Surrogate-model predictions

{"formula": "Cmcm NbB (010)/Pm-3m MgAg (100)", "xc": "estimated r²SCAN+rVV10", "work of separation W_sep [J m⁻²]": 3.54}
{"formula": "V (110) in contact with LaScO3 (010)", "xc": "estimated r²SCAN+rVV10", "remark": "this method failed a lab check: a work of adhesion's change between two substrates", "work of separation W_sep [J m⁻²]": 2.21}
{"formula": "Fm-3m MgO (100)/P-3m1 CaMg2As2 (10-11)", "xc": "estimated r²SCAN+rVV10", "work of separation W_sep [J m⁻²]": 0.52}